Output of a DFT surrogate (not first-principles results):

| Formula | Space group | Functional | Result |
|---|---|---|---|
| C10H16ClNO4(001) surface | P21/m | ML-DFT (r2SCAN) | surface formation energy 0.07 J m⁻² |
| chromium dioxide | Pnnm | ML-r²SCAN, quasi-harmonic to first order | r²SCAN orientation-averaged coefficient of linear thermal expansion at 300 K 6.2 ×10⁻⁶ K⁻¹ |